These calculated values have been blurred a little, so none is exact.

The predicted metastable charge-state transition level (0/-1) referenced to the VBM for the complex formed by Hf-site Zr and interstitial H in ferroelectric orthorhombic HfO2, using approximate r²SCAN, is about 1.8 eV.
We consider crystalline Ir on amorphous HfO2 with 4.5 O/nm² between them (remark: a learned potential made the glass), for which the approximate r²SCAN work per unit area to separate the interface without relaxation is 1.74 J/m2.
In approximate HSE06, the charge-state transition level (+2/0) referenced to the VBM associated with the complex formed by Zn-site Ag and O-site N in wurtzite ZnO is about 0.43 eV.
The migration barrier height along [0 0 1] that approximate HSE06 assigns to Ru_i diffusion in titanium oxide TiO2 (P42/mnm, rutile, 2+ charge state) (remark: The test that the top is a first-order saddle didn't settle) is about 2.63 eV.
Result for the complex formed by a substitutional S atom and interstitial Cl in diamond cubic Si (Fd-3m), approximate r²SCAN level, Eb for S_Si (q = 0) + Cl_i (q = +1) → (S_Si–Cl_i) (q = +1) (> 0 is attractive): 1.96 eV.
The energy of segregation to the interface from within GaAs obtained with approximate HSE06 for the Ge-on-Al or Ge-on-Ga substitutional defect at the interface of Al0.25Ga0.75As on (001) GaAs (1.56×10¹⁴/cm²) is about 0.04 eV.
Evaluating the valence band step from PbI2 to Sb2Te3 for PbI2/Sb2Te3 bilayer (remark: this method failed a lab check: barrier for holes) with approximate r²SCAN+rVV10 with HSE06 band edges gives 1.17 eV.
Here the dopant segregation energy referenced to the bulk for the Al dopant occupying the Ge position surrounded by 8 Ti and 1 Si within amorphous Ti0.50(Si,Ge)0.50 in contact with Si0.5Ge0.5 (site 13 of sample 3) is given by approximate r²SCAN (VASP, unrelaxed, k points: 4) as -0.01 eV.
If you need the energy barrier for three-dimensional migration for diffusion of In-site Ca via In vacancies in indium phosphide InP (F-43m, zinc-blende, 4- charge state) (remark: The guest and the vacancy have formal charges of one sign, so they may repel, and be kept together only by the definition), approximate r²SCAN gives 1.60 eV.
